To the reader: each result here is what a machine-learned model estimates the named functional would give, not a calculation or measurement. Some random noise has been added.

The short answer is that the ML-predicted r2SCAN interfacial work of separation (both surfaces relaxed, impurity retained by the one that binds it more strongly) for an interface holding C at 0.38 monolayer coverage between Pt(111) and fluorite-type CeO2(111) (remark: not checked against measurements) is about 1.26 J/m².
Our ML-predicted r2SCAN estimate of the relaxed film-substrate work of separation for TaN-ended Ta2N(-12-11) (ε-Fe2N structure) coated with Co(0001), with 4.9 O atoms per square nanometre at the boundary (remark: not checked against measurements) is 2.6 J/m2.
When the Mo(110)-on-Hf-ended orthorhombic perovskite-type SrHfO3(101) interface carrying 12.1 atoms of C per square nanometre (remark: this method failed a lab check: a work of adhesion's change between two substrates) is treated with ML-predicted r2SCAN+rVV10, the relaxed work of adhesion is about 0.86 J/m².
[ML-predicted r2SCAN+rVV10] The work of adhesion (energy per area to part the interface into relaxed surfaces, leaving the impurity where the energy is lower) for Ru(0001) on Ta2C(01-12) (anti-CdI2 structure) with 7.7 atoms of P per square nanometre trapped beneath the film (remark: this method has passed no lab check, and failed one on pairs that react) is about 3.6 J/m².
